Output of a DFT surrogate for real and hypothetical materials.

Crystal, Space group, Theory, Formation energy [eV per atom]
Al4IrNi2Pd, R-3m, ML-r2SCAN meta-GGA, -0.78